# Predictions of a model fitted to DFT for known or invented materials (not first-principles results)

Crystal, Space group, System, Functional, Remark, Result
Al2SiO5(001) (andalusite structure)–In(101) interface, -, -, ML-r2SCAN+rVV10 with HSE06 band edges, -, φBn 3.14 eV
BeSiO3, "R-3, rhombohedral", -, ML-r²SCAN, -, effective mass of a hole (m*h) 2.73 m_0
Mg2TiIn4, "Cmmm, orthorhombic", -, ML-PBEsol, -, K0 57 GPa
Ti(SH)2·H2S, "P31c, trigonal", -, ML-r²SCAN, -, electronic part of the relative permittivity at the r²SCAN level 5.99
LaCoO3(100) slab, "P-1, triclinic", -, ML-r²SCAN, -, ionization potential (IP) 5.04 eV
a-Y2O3-Nb2O5-Al2O3-La2O3 (molar ratio 38:37:17:8), -, -, ML-r2SCAN+rVV10, a learned potential made the glass, elastic modulus 103 GPa
Bi2As2O5S, "P-1, triclinic", -, ML-r²SCAN, -, electron band mass 0.62 m_0
TlCuZn10S12, "P3, trigonal", -, ML-r²SCAN, -, effective mass of a hole (m*h) 1.72 m_0
"tetragonal Ba3In2O6(001)/orthorhombic BiGaO3(100) heterointerface, fit 2", -, -, ML-r2SCAN+rVV10 with HSE06 band edges, -, band offset VBM(Ba3In2O6) − VBM(BiGaO3) 0.03 eV
Ni2PdAl3, P63/mmc, (11-20) surface, ML-r²SCAN, -, surface energy 1.65 J/m2
Th3N4, "R-3m, rhombohedral", -, ML-r²SCAN, without LO-TO splitting, ω_max(Γ) 575 cm^-1
β-Al0.75In0.5Ga0.75O3/β-Al0.25Ga1.75O3 on β-Al0.75In0.25GaO3(001), -, -, an ML model of a dielectric-dependent hybrid + spin-orbit coupling, this method failed a lab check, band offset VBM(β-Al0.75In0.5Ga0.75O3) − VBM(β-Al0.25Ga1.75O3) 0.11 eV
"GaSb/In0.0625Al0.25Ga0.6875As heterostructure, strained to InP (001)", -, -, ML-HSE06 + spin-orbit coupling, this method failed a lab check, band offset CBM(In0.0625Al0.25Ga0.6875As) − CBM(GaSb) -0.48 eV
R-3m CaCN2(01-12) on P4mm BaTiO3(100), -, -, ML-r2SCAN+rVV10, this method failed a lab check, interface separation energy 1.12 J/m2
CaTi2O5, Pnma, -, ML-r2SCANh, without LO-TO splitting, ω_max(Γ) 942 cm^-1
MgBe2H6, "P2_1, monoclinic", -, ML-r²SCAN, -, effective mass of a hole (m*h) 1.87 m_0